Machine-learning estimates, not calculations

1. wurtzite-stannite Cu₂ZnSiS₄(010) grown on rhombohedral KTbS₂(0001): ML-estimated r2SCAN+rVV10 work of separation 0.2 J/m²